Approximate values from a learned model for materials that may not exist (not calculations)

crystal & method & interfacial energy γ [J/m^2] \\
\hline
Ti$_{2}$Cu$_{3}$/Si(100) Schottky junction & ML-r2SCAN & -0.3 \\
ErAs/CdSe(10-10) Schottky junction & ML-r2SCAN & -0.3 \\
YGa$_{2}$/CdTe(110) Schottky junction & ML-r2SCAN & 0.2 \\
Pt$_{7}$Cu/AlP(001) Schottky junction & ML-r2SCAN & -0.8 \\
Au$_{5}$Sn/In$_{2}$AsP(001) Schottky junction & ML-r2SCAN & 0.3 \\
ScB2 on Si(110), with segregated S & ML-r2SCAN & 0.8 \\
BaGe/ZnS(001) Schottky junction & ML-r2SCAN & -1.3 \\
C$_{49}$-TiSi$_{2}$/O-terminated diamond(111) Schottky junction & ML-r2SCAN & -5.2 \\